Rough figures, taken from calculations and perturbed at random

hexagonal La2O3 (P-3m1), single H interstitial directly beside a vacancy left by a missing O atom by approximate HSE06 (remark: a level of v_O(-1) may be missing) -> complex binding energy, v_O(-1) + H_i(-1) → v_O–H_i(-2) 0.08 eV
monoclinic HfO2, Ti at a site normally held by Hf and substitutional In on the Hf site on neighbouring sites by approximate HSE06 -> binding energy (positive if they attract) (In_Hf(-1) + Ti_Hf(-1) → In_Hf–Ti_Hf(-2)) 0.03 eV
alpha-Al2O3, empty O lattice site adjacent to Zn at a site normally held by Al by approximate HSE06 -> neutral binding energy 4.55 eV
C (Fd-3m), N on C's site next to a vacancy of C by approximate HSE06 -> binding energy of the -2 complex 3.87 eV
Si-I, Co_i interstitial beside Al on the Si site by approximate HSE06 -> energy gain upon Al_Si(-1) + Co_i(+1) → Al_Si–Co_i(0) 0.98 eV
β-Si3N4, nearest-neighbor pair of a magnesium atom occupying a silicon site and aluminum substituting for silicon by approximate HSE06 (remark: the host may rearrange around Al_Si–Mg_Si(+1)) -> pair binding energy (Al_Si(0) + Mg_Si(0) + h⁺ → Al_Si–Mg_Si(+1)) 0.57 eV
wurtzite GaN, vacant nitrogen site beside a silicon atom occupying a gallium site by approximate HSE06 (remark: Si_Ga–v_N(+4) may not be converged) -> binding energy of the pair in charge state +4 -1.82 eV
HfZrO4 (Pc), nearest-neighbor pair of Sc replacing a Hf atom and Sc on the Hf site, an ordered alloy by approximate HSE06 -> binding energy (positive if they attract) (Fermi level at mid-gap) -0.33 eV
β-Ga2O3, Fe on the Ga site paired with Li in place of one Ga atom by approximate HSE06 -> binding energy (positive if they attract) (Fe_Ga(0) + Li_Ga(0) → Fe_Ga–Li_Ga(0)) 0.5 eV
zinc-blende InP (F-43m), complex of the H_i defect and O substituting for P at nearest-neighbour separation by approximate HSE06 (remark: O_P–H_i(0) has rearranged away from the named sites) -> binding energy (positive if they attract) (O_P(0) + H_i(+1) + e⁻ → O_P–H_i(0)) 1.98 eV
rutile GeO2 (P42/mnm), Ga occupying one Ge site paired with the Ga_Ge substitutional defect at nearest-neighbour distance by approximate HSE06 -> binding energy (positive if they attract) (between neutral defects) 0.75 eV
4H-SiC (P63mc), Be on Si's site next to vanadium (V, which isn't a vacancy) on Si's site by approximate HSE06 -> binding energy of the complex for (Be_Si-vanadium_Si)⁻ from Be_Si⁻ + vanadium_Si⁰ (energy released on pairing) 1.2 eV
bixbyite In2O3 (Ia-3), complex of hafnium on the indium site and a fluorine interstitial by approximate HSE06 (remark: Hf_In–F_i can rearrange into a lower defect; F_i can rearrange into a lower defect) -> equilibrium binding energy at mid-gap 0.61 eV
HfSiO4 (I41/amd), Si_Hf-Ti_Hf complex by approximate HSE06 -> binding energy of the neutral pair -0.14 eV
diamond-cubic Ge (Fd-3m), V_Ge defect with the C-on-Ge substitution as its nearest neighbour by approximate HSE06 -> binding energy (positive if they attract) (between neutral defects) 0.49 eV
zinc-blende SiGe, P on Ge's site next to interstitial O, an ordered alloy by approximate HSE06 -> equilibrium binding energy at mid-gap 0.63 eV
bulk 2H-WSe2, V_Se defect and Cl occupying one Se site on neighbouring sites by approximate HSE06 -> stabilization energy of the pair in Cl_Se(0) + v_Se(-1) → Cl_Se–v_Se(-1) 0.29 eV
wurtzite AlN, substitutional Sc on the Al site as a nearest neighbour of one C atom in place of a host N atom by approximate HSE06 -> binding energy of the neutral pair 0.29 eV